formula, symmetry, method, daylight through a 10 nm film [%]
RhNiBaP, P4/nmm, ML-r2SCAN, 37.8
PdMgSr, P-62m, ML-r2SCAN, 44.7
Au4Mg7Pt3, C2/m, ML-r2SCAN, 31.4
CaP5, P21/m, ML-r2SCAN, 51.2
RhV3Te8, C2/m, ML-r2SCAN+rVV10, 30.2
Pu2CaTl3Te6, C2/m, ML-r2SCAN+rVV10, 57.1
AlRh2La2, Immm, ML-r2SCAN, 27.3
ScAu3Ca2, Cm, ML-r2SCAN, 40.9
Nb3V3Cr8GaCu12, P-42m, ML-r2SCAN, 17.5
ZnPdY, P4/mmm, ML-r2SCAN, 36.2
InMg23Y10SbS3, P2/m, ML-r2SCAN, 28.0
LaCo2Ni3, P4/mmm, ML-r2SCAN, 19.8
Ni2Lu, P63/mmc, ML-r2SCAN, 19.3
ZnPd9V2, P4/mmm, ML-r2SCAN, 14.3
Y2Ga3B, P63/mmc, ML-r2SCAN, 22.3
Ir2La3Ge4, C2/m, ML-r2SCAN, 30.1